Calculated results with some random noise added

{"compound": "elemental silicon", "system": "Sb–vacancy pair moving on the Si sublattice, -1 charge state", "method": "approximate r2SCAN meta-GGA", "three-dimensional migration energy [eV]": 1.33}
{"compound": "CdTe", "space_group": "F-43m", "system": "Zn migration by the interstitial mechanism, zinc-blende, charge +2", "method": "approximate r2SCAN meta-GGA", "three-dimensional migration energy [eV]": 1.42}
{"compound": "rutile germanium(IV) oxide", "space_group": "No. 136", "system": "W–vacancy pair moving on the Ge sublattice, -2 charge state", "method": "approximate HSE06 hybrid DFT", "barrier to migration in the [0 0 1] direction [eV]": 4.63}
{"compound": "β-trisilicon tetranitride", "space_group": "No. 176", "system": "Auᵢ migration, -1 charge state", "method": "approximate HSE06 hybrid DFT", "barrier to migration in the [0 0 1] direction [eV]": 0.18}
{"compound": "LaAlO3", "space_group": "R-3c", "system": "Ti migration by the interstitial mechanism, rhombohedral, charge +4", "method": "approximate r2SCAN meta-GGA", "remark": "In r2SCAN a form with the displaced host atom further from the guest, or the host further rearranged, lies up to 0.3 eV below the lowest compact form", "three-dimensional migration energy [eV]": 2.6}
{"compound": "zircon-type hafnium(IV) silicate", "space_group": "No. 141", "system": "Pdᵢ migration, neutral", "method": "approximate HSE06 hybrid DFT", "barrier to migration in the [0 0 1] direction [eV]": 0.25}
{"compound": "diamond-cubic carbon", "space_group": "No. 227", "system": "As–vacancy pair moving on the C sublattice, -1 charge state", "method": "approximate HSE06 hybrid DFT", "remark": "r2SCAN's barrier changed by -0.77 eV from the smaller supercell to the larger, so it may not be converged in the cell's size", "three-dimensional migration energy [eV]": 8.48}
{"compound": "bulk 2H-tungsten(IV) sulfide", "space_group": "No. 194", "system": "Liᵢ migration, +1 charge state", "method": "approximate HSE06 hybrid DFT", "migration barrier within the (0 0 1) plane [eV]": 0.48}
{"compound": "monoclinic hafnium(IV) oxide", "space_group": "No. 14", "system": "Sᵢ migration, -2 charge state", "method": "approximate r2SCAN meta-GGA", "remark": "r2SCAN's barrier changed by +0.62 eV from the smaller supercell to the larger, so it may not be converged in the cell's size; The r2SCAN search in 240 sites also met a path whose top is at only about 1.2 eV", "migration barrier within the (1 0 0) plane [eV]": 1.76}
{"compound": "magnesium monoxide", "system": "Hfᵢ migration, +4 charge state", "method": "approximate HSE06 hybrid DFT", "remark": "1 of the search's elastic bands or relaxations gave no result, which could hide a lower path; r2SCAN's barrier changed by +1.18 eV from the smaller supercell to the larger, so it may not be converged in the cell's size; In r2SCAN another form that isn't compact lies up to 0.4 eV below the one that the barrier counts from", "three-dimensional migration energy [eV]": 3.72}
{"compound": "zinc monoselenide", "system": "Li–vacancy pair moving on the Zn sublattice, -3 charge state", "method": "approximate r2SCAN meta-GGA", "remark": "The guest and the vacancy have formal charges of one sign, so they may repel, and be kept together only by the definition", "three-dimensional migration energy [eV]": 0.92}
{"compound": "monoclinic zirconium(IV) oxide", "space_group": "No. 14", "system": "Cᵢ migration, +4 charge state", "method": "approximate r2SCAN meta-GGA", "barrier to migration in the [0 0 1] direction [eV]": 0.9}
{"compound": "nickel", "system": "Co–vacancy pair moving on the Ni sublattice", "method": "approximate r2SCAN meta-GGA", "three-dimensional migration energy [eV]": 1.07}
{"compound": "garnet Y₃Al₅O₁₂", "space_group": "No. 230", "system": "Taᵢ migration, +5 charge state", "method": "approximate r2SCAN meta-GGA", "remark": "In r2SCAN a form with the displaced host atom further from the guest, or the host further rearranged, lies up to 0.5 eV below the lowest compact form", "three-dimensional migration energy [eV]": 1.69}
{"compound": "fluorite-type calcium difluoride", "space_group": "No. 225", "system": "Ruᵢ migration, +1 charge state, unpaired electrons: 3", "method": "approximate r2SCAN meta-GGA", "remark": "1 of the search's elastic bands or relaxations gave no result, which could hide a lower path; r2SCAN's barrier changed by -0.36 eV from the smaller supercell to the larger, so it may not be converged in the cell's size", "three-dimensional migration energy [eV]": 2.6}
{"compound": "indium monophosphide", "system": "Niᵢ migration, +1 charge state, unpaired electrons: 1", "method": "approximate r2SCAN meta-GGA", "three-dimensional migration energy [eV]": 0.69}
{"compound": "aluminium nitride", "system": "Arᵢ migration, neutral", "method": "approximate r2SCAN meta-GGA", "remark": "r2SCAN's barrier changed by +0.46 eV from the smaller supercell to the larger, so it may not be converged in the cell's size", "migration barrier within the (0 0 1) plane [eV]": 1.01}
{"compound": "hexagonal lanthanum sesquioxide", "space_group": "No. 164", "system": "Heᵢ migration, neutral", "method": "approximate r2SCAN meta-GGA", "remark": "The lowest form's or the saddle's largest moves, in the smaller cell and then in HSE06, add up to over 0.8 Å, so HSE06's value is less sure", "migration barrier within the (0 0 1) plane [eV]": 1.06}
{"compound": "WC-type tantalum(III) nitride", "space_group": "No. 187", "system": "C–vacancy pair moving on the N sublattice", "method": "approximate r2SCAN meta-GGA", "migration barrier within the (0 0 1) plane [eV]": 4.54}
{"compound": "zincblende boron monoarsenide", "space_group": "No. 216", "system": "Agᵢ migration, +1 charge state", "method": "approximate r2SCAN meta-GGA", "three-dimensional migration energy [eV]": 1.27}
{"compound": "aluminium arsenide", "system": "In–vacancy pair moving on the Al sublattice, -3 charge state", "method": "approximate r2SCAN meta-GGA", "three-dimensional migration energy [eV]": 1.88}
{"compound": "corundum aluminum(III) oxide", "space_group": "No. 167", "system": "Brᵢ migration, -1 charge state", "method": "approximate HSE06 hybrid DFT", "three-dimensional migration energy [eV]": 1.43}
{"compound": "GaP", "space_group": "F-43m", "system": "Mn migration by the interstitial mechanism, zinc-blende, charge +2, unpaired electrons: 5", "method": "approximate HSE06 hybrid DFT", "three-dimensional migration energy [eV]": 0.47}
{"compound": "zincblende zinc monosulfide", "space_group": "No. 216", "system": "Tiᵢ migration, +2 charge state, unpaired electrons: 2", "method": "approximate r2SCAN meta-GGA", "three-dimensional migration energy [eV]": 1.3}